Estimated by a model fitted to DFT

compound  functional  remark  result
film of Ba(110) on MoB$_2$(01$\bar{1}$2) (rhombohedral MoB$_2$ structure)  ML-estimated r2SCAN+rVV10  this method has passed no lab check, and failed one on pairs that react  interfacial cleavage energy 2.2 J m-2
I4/mcm Mo5Ge3(101) on R3m MoS2(0001)  ML-estimated r2SCAN+rVV10  this method failed a lab check: work of separation  work of separation (WoS) 0.99 J m-2
hexagonal BaAg$_5$(10$\bar{1}$0)/hexagonal WC(10$\bar{1}$0) interface  ML-estimated r2SCAN+rVV10  -  work of separation (WoS) 2.25 J m-2
tetragonal Pt$_3$Ge(211)/AlB2-type YbSi$_2$(10$\bar{1}$1) interface  ML-estimated r2SCAN+rVV10  -  work of separation (WoS) 3.18 J m-2
rhombohedral AgInO$_2$(01$\bar{1}$2)/tetragonal BaZrN$_2$(001) interface  ML-estimated r2SCAN+rVV10  -  work of separation (WoS) 1.02 J m-2
fcc Cu(100)/tetragonal CoSn$_2$(110) interface  ML-estimated r2SCAN+rVV10  -  work of separation (WoS) 2.23 J m-2
anti-ThCr2Si2-type La$_2$BiO$_2$(101)/rhombohedral RbYS$_2$(10$\bar{1}$1) interface  ML-estimated r2SCAN+rVV10  this method failed a lab check: work of separation  work of separation (WoS) 0.85 J m-2
Pm-3n W(100) on Ibam SiS2(010)  ML-estimated r2SCAN+rVV10  this method failed a lab check: work of separation  work of separation (WoS) 1.4 J m-2
P42/mnm TaO2(100) on C2/c Ta2O5(100)  ML-estimated r2SCAN+rVV10  this method failed a lab check: work of separation  work of separation (WoS) 2.51 J m-2
Fm-3m CaSe(100) on Fm-3m CoO(100)  ML-estimated r2SCAN+rVV10  -  work of separation (WoS) 0.6 J m-2
hexagonal Sr(0001)/cubic LuRh$_2$(110) interface  ML-estimated r2SCAN+rVV10  -  work of separation (WoS) 2.58 J m-2
P42/ncm AuBr(001) on P42/mnm FeGa3(001)  ML-estimated r2SCAN+rVV10  -  work of separation (WoS) 0.41 J m-2
orthorhombic Nb$_3$B$_4$(001)/orthorhombic BaPd(010) interface  ML-estimated r2SCAN+rVV10  -  work of separation (WoS) 2.01 J m-2
L12 VIr$_3$(110)/monoclinic Pd$_7$Se$_2$(100) interface  ML-estimated r2SCAN+rVV10  -  work of separation (WoS) 3.98 J m-2
hexagonal Hf(10$\bar{1}$1)/tetragonal PdHg(110) interface  ML-estimated r2SCAN+rVV10  -  work of separation (WoS) 3.2 J m-2
tetragonal AgYTe$_2$(100)/hexagonal WSe$_2$(0001) interface  ML-estimated r2SCAN+rVV10  -  work of separation (WoS) 0.2 J m-2
cubic Mo$_3$Ge(111)/rhombohedral Sb$_2$TeSe$_2$(0001) interface  ML-estimated r2SCAN+rVV10  this method failed a lab check: work of separation  work of separation (WoS) 2.52 J m-2
film of Pb(001) on OsB$_2$(110) (ruthenium diboride structure)  ML-estimated r2SCAN+rVV10  this method has passed no lab check, and failed one on pairs that react  interfacial cleavage energy 1.61 J m-2
P-6m2 TaN(10-11) on Pm-3m HfIr3(110)  ML-estimated r2SCAN+rVV10  -  work of separation (WoS) 5.65 J m-2
film of K(110) on SiC(110) (zinc blende structure)  ML-estimated r2SCAN+rVV10  this method failed its lab check  interfacial cleavage energy 1.03 J m-2
fcc Cu(111)/rhombohedral NaErS$_2$(10$\bar{1}$1) interface  ML-estimated r2SCAN+rVV10  this method failed a lab check: work of separation  work of separation (WoS) 1.1 J m-2
hexagonal Re(0001)/B2 HoRh(111) interface  ML-estimated r2SCAN+rVV10  -  work of separation (WoS) 3.9 J m-2
α-Ta(110)/cubic LaPt$_2$(110) interface  ML-estimated r2SCAN+rVV10  -  work of separation (WoS) 3.89 J m-2
β-Mo$_2$N(001)/cubic YZn(100) interface  ML-estimated r2SCAN+rVV10  -  work of separation (WoS) 2.92 J m-2
Ccce AuSn4(001) on P-6m2 NbN(10-10)  ML-estimated r2SCAN+rVV10  -  work of separation (WoS) 0.9 J m-2
cubic Ge(100)/rhombohedral TlSbTe$_2$(10$\bar{1}$4) interface  ML-estimated r2SCAN+rVV10  -  work of separation (WoS) 0.92 J m-2
P63/mmc WB2(0001) on Fm-3m CaF2(111)  ML-estimated r2SCAN+rVV10  this method failed a lab check: work of separation  work of separation (WoS) 0.56 J m-2
hexagonal Ti(10$\bar{1}$0)/tetragonal BaWO$_4$(001) interface  ML-estimated r2SCAN+rVV10  this method failed a lab check: work of separation  work of separation (WoS) 1.84 J m-2
tetragonal Cs$_2$HgO$_2$(101)/cubic KZnF$_3$(100) interface  ML-estimated r2SCAN+rVV10  -  work of separation (WoS) 0.66 J m-2
tetragonal TaO$_2$(110)/cubic BaSnO$_3$(100) interface  ML-estimated r2SCAN+rVV10  this method failed a lab check: work of separation  work of separation (WoS) 2.52 J m-2
orthorhombic IrGe(001)/cubic SrTiO$_3$(100) interface  ML-estimated r2SCAN+rVV10  this method failed a lab check: work of separation  work of separation (WoS) 1.21 J m-2
orthorhombic Pd$_2$B(010)/α-W(110) interface  ML-estimated r2SCAN+rVV10  -  work of separation (WoS) 4.45 J m-2